Properties predicted by machine learning for materials that may not exist

ML-r2SCAN meta-GGA run on monoclinic GeN2Sr6 (C2/m, #12), (100) surface plane finished: surface energy γ = 0.43 J/m2
ML-r2SCAN meta-GGA run on rhombohedral Fe2Ga8MnMo6Ru12W3 (R-3m, #166) finished: shear modulus μ = 116 GPa
ML-r2SCAN meta-GGA run on trigonal Cs2Ir6Pd3Se12 (P-31m, #162) finished: predicted band gap = 0.79 eV
ML-r2SCAN and r2SCAN+rVV10 run on triclinic Ho2IO6S4 (P-1, #2) finished: static k value = 9.4
ML-r2SCAN meta-GGA run on cubic O7Rh2Sr2 (Fd-3m, #227) finished: predicted band gap = 0.00 eV
ML-r2SCAN meta-GGA run on hexagonal BeHf6Sb2 (P-62m, #189) finished: compression modulus = 128 GPa
ML-r2SCAN meta-GGA run on SrRhSbO6 (P312) finished: shear modulus μ = 42.7 GPa
ML-r2SCAN+rVV10 run on film of Cu (001) on rock salt-type LiCl (001) (remark: this method failed a lab check) finished: interfacial cleavage energy = 0.41 J/m2
ML-r2SCAN+rVV10 run on Pnma Ca2SiO4(100) on I41/amd TaBO4(110) (remark: this method failed a lab check) finished: work of separation (WoS) = 0.70 J/m2
ML-HSE06 hybrid DFT run on hexagonal MgO8Ta3 (P-6m2, #187) finished: predicted band gap = 0.05 eV
ML-r2SCAN meta-GGA run on La4Ga6Sn2Ge3 (P4/nmm) finished: compression modulus = 63 GPa
ML-r2SCAN and r2SCAN+rVV10 run on monoclinic palladium(II) fluorosulfate (P2_1/c, #14) finished: static k value = 4.40